Approximate values from a learned model for possibly hypothetical materials (not first-principles results)

As2Cs6SeZn (space group Cm) / ML-r2SCAN+rVV10 / effective mass of holes 2.87 m_e